Surrogate-model predictions

Within ML-predicted r2SCAN, the P_O-V_O pair, q = +1 in tetragonal SrTiO3 is found to have a kinetic barrier to long-range diffusion of 1.34 eV.